Estimates, from a fitted model

Columns: ML-estimated hardness [GPa]; ML-estimated atomic volume [Å³ per atom]; ML-estimated isotropic shear modulus [GPa]; ML-estimated Debye characteristic temperature [kelvin]
MnCr₂B₂: 15 9.15 180 770
CaTe66: 0.69 34.1 16 150
Yb₂Hf₂O₇: 14 12.49 100 450
Ti₃Pd: 5.6 16.19 49 350
Al₂Be₃Ge₆O₁₈: 11 12.03 63 600
Nb4CoGe: 11 16.25 100 410
Ru₂B: 11 11.13 120 480
ordered AgGa₀.₅Al₀.₅Se₂: 2.1 24.2 18 210
BaYCuS₃: 2.9 23.0 32 290
CoSi0.85Ge0.15 [P213]: 11 11.25 100 570
Co1.9Ge3V3.1: 7.7 13.34 90 450
Co₂Pt₂Sn₆Yb₃Zn₆: 4.6 19.17 40 240
Gd3Sb4PO17: 6.1 13.20 51 390
SrSi2O5 [Pnma]: 7.5 12.99 52 540
Fe₀.₁₅Ru₀.₈₅C₀.₉₉: 16 9.86 130 550
ZrTa12: 2.1 18.51 65 260